Task: estimate the ML-r2SCAN+rVV10 result for W(110) on Mo-ended SrMoO3(001) (cubic perovskite structure) (remark: this method failed a lab check).
Answer: ideal work of separation (W_sep) 3.29 J m-2